Task: estimate the ML-r2SCAN+rVV10 result for monoclinic HfO2(10-1) with a BaSi2O5(100) overlayer (remark: this method failed a lab check).
Answer: separation work 1.0 J/m²

Q: What does ML-r2SCAN+rVV10 give for InGaAs2(100) [zincblende (110)] with a SrMg2Sb2(0001) overlayer (remark: this method failed a lab check)?
A: The separation work is 0.7 J/m².

Q: What does ML-r2SCAN+rVV10 give for F-43m GaAs(110) on Pnma CoB(110) (remark: this method failed a lab check)?
A: The separation work is 2.0 J/m².

Q: What does ML-r2SCAN+rVV10 give for Cr3C(010) with a NaBr(100) overlayer (remark: this method failed a lab check)?
A: The separation work is 1.1 J/m².

Q: What does ML-r2SCAN+rVV10 give for MgSc2S4(110) with a NdS2(010) overlayer, lattice match 2 (remark: this method failed a lab check)?
A: The separation work is 0.9 J/m².

Q: What does ML-r2SCAN+rVV10 give for YB12(111) with a WO3(001) overlayer (remark: this method failed a lab check)?
A: The separation work is 1.8 J/m².

Q: What does ML-r2SCAN+rVV10 give for Pb2OClF(010) with a PdGa(100) overlayer (remark: this method failed a lab check)?
A: The separation work is 0.5 J/m².

Q: What does ML-r2SCAN+rVV10 give for SnO2(100) with a FePd(001) overlayer, lattice match 3 (remark: this method failed a lab check)?
A: The separation work is 2.8 J/m².

Task: estimate the ML-r2SCAN+rVV10 result for CaAgAs(10-10) with a c-BN(110) overlayer (remark: this method failed a lab check).
Answer: separation work 0.9 J/m²

Q: What does ML-r2SCAN+rVV10 give for F-43m BP(111)B on Fd-3m Ge(100) (remark: this method failed a lab check)?
A: The separation work is 2.1 J/m².

Task: estimate the ML-r2SCAN+rVV10 result for Ba2Bi2O5(100) with a Ta(111) overlayer (remark: this method failed a lab check).
Answer: separation work 2.9 J/m²

Q: What does ML-r2SCAN+rVV10 give for Pb2ZrO4(001) (I4/mmm) with a MgAl2O4(100) overlayer (remark: this method failed a lab check)?
A: The separation work is 1.4 J/m².

Task: estimate the ML-r2SCAN+rVV10 result for Ca2Si(100) with a ScTe(10-13) overlayer, lattice match 2 (remark: this method failed a lab check).
Answer: separation work 1.1 J/m²

Q: What does ML-r2SCAN+rVV10 give for MgGeAs2(001) with an InGaSb2(100) [zincblende (110)] overlayer (remark: this method failed a lab check)?
A: The separation work is 1.0 J/m².

Q: What does ML-r2SCAN+rVV10 give for Pm-3m TbZn(110) on I4/mmm TiGa3(112) (remark: this method failed a lab check)?
A: The separation work is 2.5 J/m².

Q: What does ML-r2SCAN+rVV10 give for P63/mmc Ti2AlN(0001) on P213 RuSi(110) (remark: this method failed a lab check)?
A: The separation work is 5.1 J/m².

Q: What does ML-r2SCAN+rVV10 give for In2O3(100) with a Zr2Ni(110) overlayer (remark: this method failed a lab check)?
A: The separation work is 4.5 J/m².

Task: estimate the ML-r2SCAN+rVV10 result for Al4CO4(010) with a ScAl3N4(010) [wurtzite (11-20)] overlayer (remark: this method failed a lab check).
Answer: separation work 1.6 J/m²

Q: What does ML-r2SCAN+rVV10 give for P42/mnm SnO2(100) on Fm-3m ZrO2(110) (remark: this method failed a lab check)?
A: The separation work is 1.6 J/m².

Task: estimate the ML-r2SCAN+rVV10 result for GaAs(110) with a HfSe2(0001) overlayer (remark: this method failed a lab check).
Answer: separation work 0.2 J/m²

Q: What does ML-r2SCAN+rVV10 give for AlAs(110) with a Nb3B2(110) overlayer (remark: this method failed a lab check)?
A: The separation work is 2.8 J/m².

Task: estimate the ML-r2SCAN+rVV10 result for ZrTe2(0001) with an YF3(010) overlayer (remark: this method failed a lab check).
Answer: separation work 0.3 J/m²

Q: What does ML-r2SCAN+rVV10 give for I4/mmm Sr2TiO4(001) on Fm-3m TbN(100), fit 2 (remark: this method failed a lab check)?
A: The separation work is 0.7 J/m².

Q: What does ML-r2SCAN+rVV10 give for Pm-3m MgPd(111) on Pa-3 PdSb2(100) (remark: this method failed a lab check)?
A: The separation work is 2.1 J/m².

Q: What does ML-r2SCAN+rVV10 give for ZrB2(11-20) with a LaS(100) overlayer (remark: this method failed a lab check)?
A: The separation work is 2.3 J/m².

Task: estimate the ML-r2SCAN+rVV10 result for V2B3(010) with a NiSi(001) overlayer (remark: this method failed a lab check).
Answer: separation work 4.4 J/m²

Task: estimate the ML-r2SCAN+rVV10 result for V2C(110) with a MgAg(100) overlayer (remark: this method failed a lab check).
Answer: separation work 3.2 J/m²

Task: estimate the ML-r2SCAN+rVV10 result for SiC2N4(100) with a SrTiO3(100) overlayer (remark: this method failed a lab check).
Answer: separation work 1.3 J/m²

Task: estimate the ML-r2SCAN+rVV10 result for RuB2(110) with a PbS(100) overlayer, lattice match 3 (remark: this method failed a lab check).
Answer: separation work 1.2 J/m²

Q: What does ML-r2SCAN+rVV10 give for Sr3GeO(100) with a cubic CdS(110) overlayer (remark: this method failed a lab check)?
A: The separation work is 1.6 J/m².

Task: estimate the ML-r2SCAN+rVV10 result for Ba3TiS5(001) with a Pt2Te3(0001) overlayer (remark: this method failed a lab check).
Answer: separation work 0.4 J/m²

Task: estimate the ML-r2SCAN+rVV10 result for PbS(111) with a BeS(110) overlayer (remark: this method failed a lab check).
Answer: separation work 0.2 J/m²